V2SiTe in P4/mmm by ML-r2SCAN => unscreened Drude plasma energy 2.64 eV
orthorhombic Mo6 Pd1 V5 in Immm by ML-r2SCAN => unscreened Drude plasma energy 4.65 eV
tetragonal Ir1 Pd7 Sb16 Sm8 in I-4m2 by ML-r2SCAN => unscreened Drude plasma energy 3.38 eV
tetragonal Cu1 Nb4 Zn1 in P4/mcc by ML-r2SCAN => unscreened Drude plasma energy 3.37 eV